Surrogate-model predictions

* Fm-3m Pt(111) on Fd-3m LaMg2(111): ML-r2SCAN+rVV10 work of separation 4.29 J/m^2
* PtGe$_{2}$(110) grown on TiSi$_{2}$(001) (Fddd): ML-r2SCAN+rVV10 work of separation 2.09 J/m^2
* VN(100) grown on NiAl(110): ML-r2SCAN+rVV10 work of separation 1.83 J/m^2
* AgMg(110) on SiO2(100) (rutile structure): ML-r2SCAN+rVV10 (remark: this method failed a lab check: a work of adhesion's change between two substrates) work of separation 0.51 J/m^2
* Fm-3m Ag(100) on Pn-3m SiC2N4(100): ML-r2SCAN+rVV10 (remark: this method failed a lab check: work of separation) work of separation 0.81 J/m^2
* HgI$_{2}$(001) grown on MgH$_{2}$(110): ML-r2SCAN+rVV10 work of separation 0.18 J/m^2
* hexagonal GaN(11-20) grown on KCl(110): ML-r2SCAN+rVV10 work of separation 0.49 J/m^2
* SrRuO$_{3}$(010) grown on Tc(0001): ML-r2SCAN+rVV10 work of separation 4.01 J/m^2
* YH$_{2}$(110) grown on ZrCoBi(110): ML-r2SCAN+rVV10 (remark: this method failed a lab check: work of separation) work of separation 1.74 J/m^2
* YH$_{2}$(111) grown on NdZn(110): ML-r2SCAN+rVV10 work of separation 1.46 J/m^2
* TaN(11-20) (P-6m2) grown on CsS(011): ML-r2SCAN+rVV10 (remark: this method failed a lab check: work of separation) work of separation 1.81 J/m^2
* PbS(100) grown on Pr$_{2}$O$_{2}$S(0001): ML-r2SCAN+rVV10 work of separation 0.52 J/m^2
* Th(110) grown on HfPdSn(110): ML-r2SCAN+rVV10 (remark: this method failed a lab check: work of separation) work of separation 2.72 J/m^2
* WC(10-10) grown on NiFe$_{2}$O$_{4}$(100) [spinel (110)]: ML-r2SCAN+rVV10 (remark: this method failed a lab check: work of separation) work of separation 1.55 J/m^2
* TiW(111) [bcc (111)] grown on AuSn$_{4}$(001): ML-r2SCAN+rVV10 work of separation 3.24 J/m^2
* NdTe(100) grown on ZrS$_{2}$(0001): ML-r2SCAN+rVV10 (remark: this method failed a lab check: work of separation) work of separation 1 J/m^2